Surrogate-model predictions

polar orthorhombic HfO2, Sn-on-Hf substitution as a nearest neighbour of the S-on-O substitution by ML-estimated HSE06 → binding energy (positive if they attract) (S_O(0) + Sn_Hf(-2) → S_O–Sn_Hf(-2)) 0.61 eV
4H-SiC in P6<sub>3</sub>mc, No. 186, complex formed by substitutional beryllium on the silicon site and substitutional vanadium on the silicon site by estimated HSE (remark: shallow levels aren't counted) → (2-/-) defect level above the top of the valence band 1.96 eV
α-Al2O3, 1NN complex of one Cu atom in an interstitial position with an interstitial Cu atom by ML-predicted HSE06 (remark: shallow levels aren't counted) → +3/+2 transition level relative to the CBM (downward) 5.7 eV